Estimated by a model fitted to DFT

Task: estimate the surrogate HSE06 result for an interstitial C atom next to Ca substituting for Hf in monoclinic HfO2 (P21/c) (remark: shallow levels aren't counted).
Answer: energy of the +2/-1 transition below the conduction band bottom 2.32 eV

Q: What does estimated HSE06 give for a C atom occupying a S site paired with Y substituting for Mo in 2H-MoS2 (P63/mmc) (remark: shallow levels aren't counted)?
A: The transition level above valence band (0/-1) is 0.23 eV.

Task: estimate the surrogate HSE06 result for C on Al's site next to N on O's site in θ-Al2O3.
Answer: energy gain upon C_Al(+1) + N_O(0) → C_Al–N_O(+1) 1.13 eV

Q: What does surrogate HSE06 give for Ag on Ga's site next to Ge on Ga's site in β-Ga2O3 (remark: shallow levels aren't counted)?
A: The E(+2/+1) − E_VBM is 0.32 eV.

Task: estimate the ML-HSE06 result for H(i) in the -1 charge state in SiO2 (α-quartz).
Answer: long-range migration barrier 0.73 eV

Q: What does ML-predicted r2SCAN give for the -2 state of Se in interstitial configuration in Hf0.5Zr0.5O2 in hafnia's polar orthorhombic form, with Hf and Zr in alternate (001) planes?
A: The migration enthalpy is 1.17 eV.

Task: estimate the surrogate HSE06 result for Ta substituting for In paired with one Mo atom in place of a host In atom at nearest-neighbour distance in bixbyite In2O3.
Answer: energy gain upon Mo_In(+2) + Ta_In(+2) → Mo_In–Ta_In(+4) -1.23 eV

Task: estimate the ML-HSE06 result for substitutional Ga on the La site in the first coordination shell of an empty O lattice site in hexagonal La2O3.
Answer: binding energy (positive if they attract) (Ga_La(0) + v_O(+1) → Ga_La–v_O(+1)) 0.46 eV

Q: What does estimated HSE06 give for the 1NN complex of F at a site normally held by O with the Fe interstitial in rhombohedral LaAlO3?
A: The fixed-charge binding energy (q = +5) is -0.58 eV.

Task: estimate the ML-HSE06 result for Ag at a site normally held by Zn in the first coordination shell of the Y_Zn substitutional defect in wurtzite ZnO (remark: shallow levels aren't counted).
Answer: +1/0 charge-state transition energy above the VBM 0.73 eV

Q: What does ML-estimated r2SCAN give for Bi in interstitial configuration, q = +3 in GeO2 (α-quartz)?
A: The kinetic barrier to long-range diffusion is 0.91 eV.

Task: estimate the ML-estimated HSE06 result for In at a site normally held by Zr in the first coordination shell of substitutional As on the Zr site in monoclinic ZrO2.
Answer: complex binding energy for total charge +1 0.36 eV

Q: What does ML-predicted r2SCAN give for Bi on interstitial sites, q = +5 in tetragonal SrTiO3?
A: The long-range migration barrier is 2.19 eV.

Task: estimate the estimated HSE06 result for a Mg atom occupying a Zn site paired with Na substituting for In in crystalline InGaZnO4, with Ga and Zn ordered in rows.
Answer: neutral-state association energy 0.04 eV

Q: What does surrogate r2SCAN give for interstitial Ni diffusion in HfSiO4 (I41/amd) (zircon-type, charge +1)?
A: The migration barrier is 0.47 eV.

Task: estimate the ML-estimated HSE06 result for Sb atom at an interstitial site with charge +1 in zircon, ZrSiO4.
Answer: diffusion barrier 0.6 eV